# ML estimates for possibly hypothetical materials

Formula & Symmetry & Functional & Bulk resistivity at room temperature [micro-ohm cm] \\
\hline
Mg$_{18}$Ga$_{9}$Co$_{2}$Rh & P4/mmm, #123 & ML-DFT-PBEsol & 23.8 \\
HfIr3 & Pmmn & ML-PBEsol with spin–orbit coupling & 30.9 \\
ScZr$_{2}$N$_{3}$ & Pnnm, #58 & ML-DFT-r2SCAN & 23.2 \\
TaCo$_{3}$Ir$_{18}$Ru$_{2}$ & Immm, #71 & ML-DFT-PBEsol & 27.2 \\
La$_{4}$GeIn$_{12}$ & Im$\bar{3}$m, #229 & ML-DFT-r2SCAN & 40.1 \\
Pt$_{2}$NiGe & I4/mcm, #140 & ML-DFT-PBEsol & 38.6 \\
Y$_{2}$RhGa & Amm2, #38 & ML-DFT-r2SCAN & 67 \\
SrRh$_{4}$Bi$_{12}$ & Im$\bar{3}$, #204 & ML-PBEsol with spin–orbit coupling & 92 \\
Y18MgMn3HgBi7 & P-1 & ML-PBEsol with spin–orbit coupling & 210 \\
CePa3C4 & P4/mmm & ML-PBEsol with spin–orbit coupling & 50 \\
Cr$_{6}$Fe$_{4}$Co$_{4}$N$_{3}$ & Cm, #8 & ML-DFT-r2SCAN & 101 \\
Ta$_{3}$OsC$_{4}$ & Cmmm, #65 & ML-DFT-r2SCAN & 40.5 \\